| Compound | Space group | Case | Method | Remark | Result |
|---|---|---|---|---|---|
| (010) MnVO4 surface | Pc, monoclinic | - | ML-r2SCAN+U | - | ionization energy 6.86 eV |
| BaGeO2(SO4) | P2_1, monoclinic | (10-1) facet | ML-DFT-r2SCAN | - | ionization energy 7.06 eV |
| Ba2AlSnP | P21/m | Sn on P's site, in the growth that favours it most | ML-r2SCAN+rVV10 with HSE06 band edges | further charges may be stable | ΔHf (EF = E_VBM + Eg/2) 1.14 eV |
| (101) Sc4O3TeCl4 surface | Pm, monoclinic | - | ML-r2SCAN+D4 | - | γ_surf 0.42 J/m^2 |
| Cs3ZnH5 | I4/mcm, tetragonal | substitutional Ag impurity at the Zn site | ML-r2SCAN with HSE06 band edges | further charges may be stable | acceptor ionization energy (0/1-) 1.58 eV |
| 81TiO2-19Al2O3 glass (mol%) | - | - | ML-r2SCAN+rVV10 | a learned potential made the glass | mass density ρm 3.72 g/cc |
| (001) NbCuAg2 surface | I4/mmm, tetragonal | - | ML-DFT-r2SCAN | - | workfunction 4.13 eV |
| Ca2MgO3 | P-3m1, trigonal | substitutional Cu impurity at the Mg site | ML-DFT-HSE06 | further charges may be stable | acceptor ionization energy (0/1-) 3.06 eV |
| Ga (elemental gallium) | Fm-3m, cubic | dilute Hf solute | ML-DFT-r2SCAN | - | solution energy referenced to the solute's elemental chemical potential -0.98 eV |
| InSb/In0.625Al0.375As0.75Sb0.25 on a (001) In0.6875Ga0.3125Sb substrate | - | - | ML-HSE06 with spin–orbit coupling | this method failed a lab check | valence band step from In0.625Al0.375As0.75Sb0.25 to InSb 0.32 eV |
| rhombohedral Al2O3(11-23)/tetragonal Ba2TiSi2O8(100) heterointerface | - | - | ML-r2SCAN+rVV10 with HSE06 band edges | - | valence band step from Ba2TiSi2O8 to Al2O3 0.51 eV |
| CsTiTaO5 | Pnma, orthorhombic | - | ML-r2SCAN+U | - | bulk modulus B0 74 GPa |
| (111) U2Pd3Sb surface | Fmmm, orthorhombic | - | an ML model of the study of adsorption in HSE06+D4 (starting from r2SCAN+rVV10's structures) | - | energy of adsorption of CO from the D4-corrected HSE06 hybrid functional -1.55 eV |
| (121) perovskite yttrium orthoscandate surface | - | - | ML-r2SCAN+rVV10 | - | ionization energy 6.43 eV |
| (001) In4ScN5 surface | P2_1, monoclinic | - | ML-DFT-r2SCAN | - | ionization energy 5.20 eV |
| 88Al2O3-12Nb2O5 glass (mol%) | - | - | ML-DFT-r2SCAN | a learned potential made the glass | εs 10.3 |
| (100) AgSn(SeO4)2 surface | C2/m, monoclinic | from the bulk band edges | ML-DFT-HSE06 | - | ionization energy 8.47 eV |
| Cs2WF7 | C2/c, monoclinic | - | ML-DFT-HSE06 | - | estimated Eg 2.32 eV |
| RhAuBi4 | C2/m | - | ML-r2SCAN+rVV10 | - | estimated Eg 0.00 eV |
| Ba2Nb2O5 | I4/mmm | - | ML-DFT-HSE06 | - | estimated Eg 0.00 eV |
| 87HfO2-9ZrO2-4SiO2 glass (mol%) | - | - | ML-r2SCAN+rVV10 | a learned potential made the glass | mass density ρm 8.88 g/cc |
| BaAl4O7 | Pmn2_1, orthorhombic | interstitial O | ML-DFT-HSE06 | further charges may be stable | (1+/0) defect level above the top of the valence band 0.95 eV |
| KNa4Br5 | C2/m, monoclinic | - | ML-r2SCAN+rVV10 | - | effective mass of a hole (m*h) 2.59 m0 |
| fcc Ni(110)/tetragonal AlInAs2(112) [zincblende (110)] | - | - | ML-r2SCAN+rVV10 with HSE06 band edges | this method failed a lab check | n-type barrier height 0.64 eV |
| InGaTe2 | P6_3mc, hexagonal | - | ML-r2SCAN+rVV10 | - | conduction-band effective mass 0.238 m0 |
| (001) RaLaBr5 surface | C2/c, monoclinic | - | ML-r2SCAN+rVV10 | - | γ_surf 0.32 J/m^2 |
| Y2SbH3 | C2/m, monoclinic | - | ML-DFT-r2SCAN | - | conduction-band effective mass 0.47 m0 |
| Hf2Sb | P6_3/mmc, hexagonal | Va_Sb migration, path: the easiest | ML-r2SCAN on a learned potential's paths | - | diffusion energy barrier 1.78 eV |
| (010) Li11TiBi5 surface | Cm, monoclinic | from the bulk band edges | ML-DFT-HSE06 | - | ionization energy 3.74 eV |
| (111) H4Si3O4 surface | P2_1/c, monoclinic | from the bulk band edges | ML-DFT-r2SCAN | - | ionization energy 7.70 eV |
| cubic TiN(100)/hexagonal Pd2Si(11-21) | - | - | ML-r2SCAN+rVV10 | this method failed a lab check | ideal work of separation (W_sep) 1.72 J/m^2 |
| (113) TaV3CoSi4W surface | P-4m2, tetragonal | - | ML-DFT-r2SCAN | - | γ_surf 2.42 J/m^2 |